Estimated by a model fitted to DFT

ML-estimated HSE06 run on InGaZnO4 (P2/m), F at a site normally held by O in the first coordination shell of Se on the O sublattice, an ordered alloy (remark: shallow levels aren't counted) finished: position of the +2/+1 level above the VBM = 0.54 eV
estimated hybrid DFT (HSE06) run on zinc-blende InP, Se on the P site complexed with vanadium at an interstitial site (remark: shallow levels aren't counted) finished: transition level above valence band (+2/+1) = 0.9 eV
surrogate HSE06 run on 4H-SiC, phosphorus on the silicon site next to palladium replacing a silicon atom (remark: shallow levels aren't counted) finished: energy of the +1/0 transition above the valence band top = 0.72 eV
estimated HSE06 run on wurtzite AlN, interstitial Li adjacent to substitutional B on the Al site (remark: shallow levels aren't counted) finished: energy of the +1/-1 transition above the valence band top = 5.2 eV
ML-estimated HSE06 run on HfZrO4 (Pc), first-neighbour pair formed by the Se-on-O substitution and the Si_Hf substitutional defect, an ordered alloy (remark: shallow levels aren't counted) finished: transition level above valence band (+4/+2) = 1.52 eV
ML-estimated HSE06 run on C (Fd-3m), complex of substitutional Sn on the C sublattice and a Cu atom at an interstitial site (remark: shallow levels aren't counted) finished: ε(0/-1) above the valence band maximum = 4.07 eV
surrogate HSE06 run on diamond cubic Si, Pd at a site normally held by Si directly beside Sb occupying one Si site (remark: shallow levels aren't counted) finished: energy of the +1/0 transition above the valence band top = 0.52 eV
surrogate HSE06 run on β-Ga2O3, complex of the F_O substitutional defect and a single P atom replacing Ga at nearest-neighbour separation (remark: shallow levels aren't counted) finished: transition level above valence band (+3/+1) = 2.97 eV